Formula, Space group, Theory, Imaginary part of the interband dielectric function at 1 eV
Sc6P5S, C2/m, ML-DFT-r2SCAN, 1.28
orthorhombic Sc₅Nb₂AsSe₇, "Immm, #71", ML-DFT-r2SCAN, 11.2
NaCu4Sb2, P63/mmc, ML-DFT-r2SCAN, 8.3
triclinic NaWSi₂, "P-1, #2", ML-DFT-r2SCAN, 14.1